Surrogate-model predictions

ZrRu(100) covered by Nb$_3$S$_4$(11$\bar{2}$0); ML-r2SCAN+rVV10; interface separation energy 2.47 J/m^2
WTe$_2$(001) covered by YbIn(110); ML-r2SCAN+rVV10; interface separation energy 1.05 J/m^2
P63/mmc WS2(0001) on I41/amd ZrSiO4(110); ML-r2SCAN+rVV10; interface separation energy 0.26 J/m^2
P63/mmc Sr(0001) on Cmcm CaPtO3(010); ML-r2SCAN+rVV10 (remark: this method failed a lab check: work of separation); interface separation energy 4.76 J/m^2